Neural-network predictions for real and hypothetical materials (not calculations).

Calculations on RhKCs$_{2}$Br$_{6}$ (P$\bar{3}$m1, no. 164) with ML-r2SCAN+rVV10 yield a DOS effective mass m*$_{DOS}$ (holes) of 10.7 m_0. Calculations on La6Au2N (P21/c) with ML-DFT (r2SCAN) yield a crystal binding energy relative to isolated atoms of 4.70 eV atom⁻¹.